formula; symmetry; system; functional; remark; ΔE_f of the defect at midgap under optimal growth conditions for its formation [eV]
monoclinic AsMg2P3Sn2; C2; antimony incorporated on the tin sublattice; an ML model of the study of a defect (r2SCAN+rVV10, against HSE06's band edges); further charges may be stable; 1.1